Estimates, from a fitted model

IIRC the ML-estimated Debye temperature of Li0.3TaS1.2Se0.8 [P63/mmc] is around 280 K.
IIRC the ML-estimated Debye temperature of YSnPt₂ is around 260 K.
IIRC the ML-estimated Debye temperature of NdPd₄Au is around 260 K.
IIRC the ML-estimated Debye temperature of Ba₀.₈₅Co₀.₁₆Ir₃.₈₄As₁₂ is around 300 K.
IIRC the ML-estimated Debye temperature of BaSb₂Mo₂ is around 220 K.
IIRC the ML-estimated Debye temperature of SrNd₂ is around 140 K.
IIRC the ML-estimated Debye temperature of SiGaZr₂ is around 280 K.
IIRC the ML-estimated Debye temperature of ErPPt is around 260 K.
IIRC the ML-estimated Debye temperature of Fe₄C is around 380 K.
IIRC the ML-estimated Debye temperature of LaFe₀.₈Cr₀.₂AsO₀.₈₅ [#129] is around 300 K.